Crystal, Symmetry, Functional, Result
MnTa2Se4, C2/m, ML-DFT-r2SCAN, maximum atomic magnetic moment μ_max 4.3 μB
TiPdPb, F-43m, ML-DFT-r2SCAN, "(e31,f²/ε)_max 1.37 GPa"
Ni3Hg2GePt2O10, Imma, ML-r²SCAN+U, formation energy E_f calculated with spin–orbit coupling (SOC) -0.99 eV per atom
CsInO2, P63/mmc, ML-DFT-r2SCAN, mn* parallel to the (001) plane 0.29 m_0